Machine-learning estimates, not calculations

Calculations on P63/mmc Ti(10-11) on P4/mbm YB4(100) with surrogate r²SCAN+rVV10 yield a work of separation of 3.45 J/m². With surrogate r²SCAN+rVV10, we obtain for Pm-3m SrMg(110) on Pm-3m Ti3AlC(110) a work of separation of 2.21 J/m². With surrogate r²SCAN+rVV10, we obtain for an AuSn(10-11)/Ca4P2O(001) stack (remark: this method failed a lab check: work of separation) a work of separation of 1.4 J/m². Calculations on Pnma CuSbS2(001) on Pnma NdRhO3(001) with surrogate r²SCAN+rVV10 yield a work of separation of 1.51 J/m².